- tetragonal Pb8As5Se [I-4]: ML-r²SCAN+rVV10 plasma energy 2.35 eV
- orthorhombic Ru12InAu3 [Pmmm]: ML-r2SCAN plasma energy 4.18 eV